Estimates for ideal, clean interfaces

Fm-3m LaS(100) on P21/m HfSe3(10-1) by estimated r²SCAN+rVV10 (remark: this method failed a lab check: work of separation) => work of separation W_sep 1.8 J/m²
CuZn(110) coating on TiB(101) (FeB type) by estimated r²SCAN+rVV10 (remark: this method has passed no lab check, and failed one on pairs that react) => work of separation W_sep 3 J/m²
C2/m TaAs2(20-1) with a Pnma Ni2Si(101) overlayer by estimated r²SCAN+rVV10 => work of separation W_sep 2.5 J/m²
Pnma CaSnO3(001) on Pm-3m RbCaF3(110) by estimated r²SCAN+rVV10 => work of separation W_sep 1.1 J/m²
Pt(111) coating on Zr-terminated SrZrO3(101) (orthorhombic perovskite type) by estimated r²SCAN+rVV10 (remark: this method failed a lab check: a work of adhesion's change between two substrates) => work of separation W_sep 1.4 J/m²
Pm-3m HoHg(110) with a P4132 Nb3Al2C(110) overlayer by estimated r²SCAN+rVV10 => work of separation W_sep 2.9 J/m²
F-43m InP(110) with a Cmce CoGe2(110) overlayer by estimated r²SCAN+rVV10 (remark: this method failed a lab check: work of separation) => work of separation W_sep 1.7 J/m²
P63/mmc BaAgSb(0001) with an I4/mcm KInTe2(100) overlayer by estimated r²SCAN+rVV10 => work of separation W_sep 0.5 J/m²
Cmcm Hf3AlN(001) with a Fm-3m HoS(100) overlayer by estimated r²SCAN+rVV10 => work of separation W_sep 1.8 J/m²
C2/m NbSb2(20-1) with a Pmmn Cu3Sn(100) overlayer by estimated r²SCAN+rVV10 => work of separation W_sep 1.6 J/m²
I4/mcm Hf2Ge(112) with a C2/m Ta2Te3(20-1) overlayer by estimated r²SCAN+rVV10 => work of separation W_sep 1.3 J/m²
Pnma BaSi2O5(100) with a R-3m Sr3P2O8(0001) overlayer by estimated r²SCAN+rVV10 => work of separation W_sep 0.8 J/m²